Estimates, from a fitted model

Columns: ML-estimated band gap [eV]; ML-estimated Debye θ [K]; ML-estimated thermal conductivity κ [W/(cm K)]; ML-estimated Young's modulus [GPa]; ML-estimated energy of formation [eV atom⁻¹]
Sr6.2Ba0.8Mg6O18 = 4.87, 458, 0.0206, 140, -2.7
Li0.94Ag0.06AlSe2 = 3.84, 273, 0.0274, 48, -1.2
Li0.52Zn0.48Ge1.5Al0.5N3 = 3.77, 631, 0.104, 230, -0.66
Cs(GeSe2)2 = 2.00, 143, 0.0078, 21, -0.66
Ag3BAs2 = 0.77, 183, 0.069, 53, 0.12
Rb4.98Cs0.02Ti6AgSe27 = 1.14, 171, 0.0067, 29, -0.9
SrGa(ClO3)5 = 6.65, 263, 0.0152, 32, -0.59
CaIn2B15As3 = 2.24, 650, 0.129, 240, -0.19
MgEu2As2 = 0.81, 250, 0.0162, 78, -1.3
CeO0.3S0.7F = 2.20, 347, 0.0248, 120, -3.6
B0.75Ga0.25N = 5.53, 1082, 0.275, 470, -1.1
Yb0.5Sc0.5VO4 (I41/amd) = 3.53, 463, 0.0455, 150, -3.1
LaZnFe3P3O9 = 2.29, 453, 0.0262, 130, -2.3
Cs2Na0.3Li0.7InCl6 (Fm-3m) = 5.07, 191, 0.0063, 28, -2.0
Y1.8Nd0.2Na0.3O2.92 = 5.84, 472, 0.0238, 160, -3.7
CdGe0.9Si0.1O3 = 3.91, 408, 0.0359, 130, -1.8
Eu2Mn0.3Ni0.7Ge2S6O = 1.96, 258, 0.0129, 60, -1.4
TlHg7Se6Br5 = 2.10, 117, 0.00319, 25, -0.44
SrIn2B2O7 = 4.22, 412, 0.0431, 110, -2.5
GeSe3As = 1.65, 187, 0.0156, 33, -0.24
Sb4.7Bi0.3IO7 = 2.45, 218, 0.0120, 49, -1.3
Sc(ClO3)3 = 6.59, 289, 0.0231, 34, -0.69
Eu2As2Se5 (P21) = 1.30, 190, 0.0093, 45, -1.1
Sm0.42Lu0.58PO4 = 8.05, 474, 0.055, 160, -3.4